Q: What does ML-r²SCAN give for amorphous P12Se74S14 (remark: a learned potential made the glass)?
A: The ε(0) is 8.3.